Estimates for ideal, clean interfaces

With ML-predicted r2SCAN+rVV10, we obtain for antiperovskite Sr3BiN(110) covered by cubic ThN(100) (remark: this method failed a lab check: work of separation) a work of separation of 0.63 J m-2.

Calculations on trigonal Pr2O3(0001) covered by cubic ZnS(111)A with ML-predicted r2SCAN+rVV10 yield a work of separation of 1.25 J m-2.

Calculations on rhombohedral CaPdF6(01-12) covered by orthorhombic Ca2SiO4(010) with ML-predicted r2SCAN+rVV10 yield a work of separation of 1.26 J m-2.

With ML-predicted r2SCAN+rVV10, we obtain for rhombohedral Ga2O3(10-11) covered by trigonal CdAs2O6(10-10) a work of separation of 1.22 J m-2.

With ML-predicted r2SCAN+rVV10, we obtain for rhombohedral Sr2NI(0001) covered by cubic Si(111) a work of separation of 0.54 J m-2.

Calculations on orthorhombic Zr3AlN(001) covered by tetragonal Ta2B(101) with ML-predicted r2SCAN+rVV10 yield a work of separation of 3.69 J m-2.

With ML-predicted r2SCAN+rVV10, we obtain for Al(001) in contact with BaO(001) (remark: this method failed a lab check: a work of adhesion's change between two substrates) a work of separation of 1.07 J m-2.

Calculations on P4/mmm FePd(101) on P4/nmm BaHBr(001) with ML-predicted r2SCAN+rVV10 (remark: this method failed a lab check: work of separation) yield a work of separation of 0.58 J m-2.

With ML-predicted r2SCAN+rVV10, we obtain for orthorhombic Cu2GeTe3(101) covered by trigonal Ta2C(01-11) a work of separation of 2.16 J m-2.

With ML-predicted r2SCAN+rVV10, we obtain for TiAl(101) on W5Si3(101) (W5Si3 structure) (remark: this method has passed no lab check, and failed one on pairs that react) a work of separation of 4.03 J m-2.

With ML-predicted r2SCAN+rVV10, we obtain for orthorhombic Sb2Se3(100) covered by tetragonal AgAlSe2(101) a work of separation of 0.25 J m-2.

With ML-predicted r2SCAN+rVV10, we obtain for trigonal SrMg2Sb2(10-11) covered by hexagonal C(0001) (remark: this method failed a lab check: work of separation) a work of separation of 0.25 J m-2.

Calculations on Fm-3m TiC(100) on I4/mmm PbF4(001) with ML-predicted r2SCAN+rVV10 (remark: this method failed a lab check: work of separation) yield a work of separation of 1.61 J m-2.

With ML-predicted r2SCAN+rVV10, we obtain for TiN(001) on GaPO4(01−12) (berlinite structure) (remark: this method failed a lab check: a work of adhesion's change between two substrates) a work of separation of 0.81 J m-2.

Calculations on hexagonal MoC(10-10) covered by trigonal Sc2C(0001) with ML-predicted r2SCAN+rVV10 yield a work of separation of 4.74 J m-2.

With ML-predicted r2SCAN+rVV10, we obtain for Fm-3m Na2Se(110) on Fm-3m K2Se(110) a work of separation of 0.38 J m-2.

Calculations on tetragonal BaSrTi2O6(110) [perovskite (100)] covered by cubic Ir(110) with ML-predicted r2SCAN+rVV10 (remark: this method failed a lab check: work of separation) yield a work of separation of 2.07 J m-2.

Calculations on cubic Mo3Ga(100) covered by cubic TiC(100) with ML-predicted r2SCAN+rVV10 yield a work of separation of 3.11 J m-2.

Calculations on hexagonal Mg(10-11) covered by δ-Ni2Si(001) with ML-predicted r2SCAN+rVV10 yield a work of separation of 3.14 J m-2.

Calculations on rock-salt InTe(100) covered by cubic NiAl(110) with ML-predicted r2SCAN+rVV10 yield a work of separation of 1.08 J m-2.

With ML-predicted r2SCAN+rVV10, we obtain for cubic CdF2(111) covered by orthorhombic Ta3N5(001) a work of separation of 1.2 J m-2.

Calculations on monoclinic Sr2Ru3O10(10-1) covered by cubic TiIr3(110) with ML-predicted r2SCAN+rVV10 yield a work of separation of 4.21 J m-2.

With ML-predicted r2SCAN+rVV10, we obtain for cubic ZrB12(111) covered by cubic HfRu(111) a work of separation of 5.32 J m-2.

Calculations on defect chalcopyrite ZnIn2Se4(001) covered by pyrite-type CuS2(100) with ML-predicted r2SCAN+rVV10 (remark: this method failed a lab check: work of separation) yield a work of separation of 0.57 J m-2.

Calculations on I4/mmm TiGa3(001) on Pm-3n Mo3Si(100) with ML-predicted r2SCAN+rVV10 yield a work of separation of 3.9 J m-2.

Calculations on trigonal BaMg2P2(10-11) covered by hexagonal Ta2AlC(0001) with ML-predicted r2SCAN+rVV10 (remark: this method failed a lab check: work of separation) yield a work of separation of 1.88 J m-2.

With ML-predicted r2SCAN+rVV10, we obtain for Amm2 BaTiO3(100) on Fd-3m Co3O4(100) a work of separation of 2.38 J m-2.

With ML-predicted r2SCAN+rVV10, we obtain for cubic ScPt(110) covered by tetragonal InBi(001) a work of separation of 1.13 J m-2.

With ML-predicted r2SCAN+rVV10, we obtain for cubic ZrO2(111) covered by hexagonal Mo2GaC(0001) (remark: this method failed a lab check: work of separation) a work of separation of 1.84 J m-2.

With ML-predicted r2SCAN+rVV10, we obtain for cubic PbSe(111) covered by α-MoB(001) (remark: this method failed a lab check: work of separation) a work of separation of 0.77 J m-2.

Calculations on A15 Nb3Au(100) covered by α-W(100) with ML-predicted r2SCAN+rVV10 yield a work of separation of 5.7 J m-2.

Calculations on W(110) in contact with SrVO3(110) with ML-predicted r2SCAN+rVV10 (remark: this method has passed no lab check, and failed one on pairs that react) yield a work of separation of 2.29 J m-2.